Estimated by a model fitted to DFT

estimated r2SCAN+rVV10 run on I4/mcm TiSb2(112) on P4/mmm CuAu(110) finished: work of separation W_sep = 1.9 J/m2
estimated r2SCAN+rVV10 run on TaB2(10-12) [P6/mmm]/RbLuSe2(0001) [R-3m] interface (remark: this method failed a lab check: work of separation) finished: work of separation W_sep = 0.5 J/m2
estimated r2SCAN+rVV10 run on Pm-3n Mo3Ge(100) on F-43m LiZnN(110) (remark: this method failed a lab check: work of separation) finished: work of separation W_sep = 3 J/m2
estimated r2SCAN+rVV10 run on Ru(10-11) [P6_3/mmc]/Tm(10-10) [P6_3/mmc] interface finished: work of separation W_sep = 4.4 J/m2
estimated r2SCAN+rVV10 run on ScSb(100) [Fm-3m]/Nb3Ge(100) [Pm-3n] interface finished: work of separation W_sep = 1.9 J/m2
estimated r2SCAN+rVV10 run on TaTe2(20-1) [C2/m]/B13C2(0001) [R-3m] interface finished: work of separation W_sep = 1.2 J/m2
estimated r2SCAN+rVV10 run on AlTi4N3(0001) [P6_3/mmc]/PtSi(100) [Pnma] interface finished: work of separation W_sep = 4.4 J/m2
estimated r2SCAN+rVV10 run on Pm-3m TmAu(100) on Pm-3m YbHg(111) finished: work of separation W_sep = 2.3 J/m2
estimated r2SCAN+rVV10 run on TiGe2(010) [Fddd]/Cu3Al(021) [Pmmn] interface finished: work of separation W_sep = 2.3 J/m2
estimated r2SCAN+rVV10 run on ZnSnF6(11-20) [R-3]/SnNb2O6(001) [C2/c] interface finished: work of separation W_sep = 0.8 J/m2
estimated r2SCAN+rVV10 run on Zr(0001) [P6_3/mmc]/KMgF3(100) [Pm-3m] interface (remark: this method failed a lab check: work of separation) finished: work of separation W_sep = 0.8 J/m2
estimated r2SCAN+rVV10 run on P212121 BaGeO3(001) on P21/c ZrO2(110) finished: work of separation W_sep = 1.3 J/m2
estimated r2SCAN+rVV10 run on Ta2Ni(110) [I4/mcm]/MoSi2(001) [I4/mmm] interface finished: work of separation W_sep = 4.7 J/m2
estimated r2SCAN+rVV10 run on Sn(110) [I4_1/amd]/CdSnP2(101) [I-42d] interface (remark: this method failed a lab check: work of separation) finished: work of separation W_sep = 1 J/m2
estimated r2SCAN+rVV10 run on P63/mcm Zr5Si3(10-10) on I-42d CuGaSe2(110) (remark: this method failed a lab check: work of separation) finished: work of separation W_sep = 2.5 J/m2
estimated r2SCAN+rVV10 run on V(110)/aluminium diboride-structured ScB2(10−11) interface (remark: this method has passed no lab check, and failed one on pairs that react) finished: work of separation W_sep = 4 J/m2
estimated r2SCAN+rVV10 run on Sr(0001) [P6_3/mmc]/TiRu(100) [Pm-3m] interface finished: work of separation W_sep = 2.2 J/m2
estimated r2SCAN+rVV10 run on LaOBr(001) [P4/nmm]/RbErS2(0001) [R-3m] interface finished: work of separation W_sep = 0.2 J/m2
estimated r2SCAN+rVV10 run on KDyS2(10-14) [R-3m]/Ge(110) [Fd-3m] interface finished: work of separation W_sep = 0.6 J/m2
estimated r2SCAN+rVV10 run on Hf2Si(101) [I4/mcm]/SrH2(011) [Pnma] interface (remark: this method failed a lab check: work of separation) finished: work of separation W_sep = 1.7 J/m2
estimated r2SCAN+rVV10 run on Pt2Si(101) [I4/mmm]/NaInSe2(11-20) [R-3m] interface (remark: this method failed a lab check: work of separation) finished: work of separation W_sep = 1.2 J/m2
estimated r2SCAN+rVV10 run on Fm-3m KI(100) on P21/m ZrS3(001) finished: work of separation W_sep = 0.2 J/m2
estimated r2SCAN+rVV10 run on Zr3O(0001) [R-3c]/NaBr(100) [Fm-3m] interface (remark: this method failed a lab check: work of separation) finished: work of separation W_sep = 0.5 J/m2
estimated r2SCAN+rVV10 run on Ni2Si(100) [Pnma]/Nb4AlC3(0001) [P6_3/mmc] interface finished: work of separation W_sep = 4.4 J/m2